Surrogate-model predictions for possibly hypothetical materials (not first-principles results):

* orthorhombic Zr2SnSe2 (space group Amm2): ML-DFT (r2SCAN) predicted bandgap 0.00 eV
* rhombohedral IrPt2Sb2 (space group R-3m): ML-hybrid DFT (HSE06) predicted bandgap 0.00 eV